## Ni3Pt12Zn (P4/mmm), (100) surface
ML-r2SCAN meta-GGA results
work function: 5.08 eV

## Mg₃Ir₅B₂(110) surface (No. 127)
ML-r2SCAN meta-GGA results
work function: 4.19 eV